Estimates, from a fitted model

# ML-estimated highest Raman-active frequency [cm⁻¹]; ML-estimated thermal conductivity [W/m·K]
RbNb0.94Ta0.06Ge3O9: 1000, 1.85
Ta0.98Pd0.02: 180, 41.3
Hf2Sc2O7: 820, 2.21
CsAgHf2: 190, 9.4
Zn2MgF6: 550, 6.3
TbNi1.95Cu0.05B2: 680, 21.5
Mn0.2Fe0.8CO3: 1500, 3.47
Ba0.11Eu0.89TiO3: 620, 3.02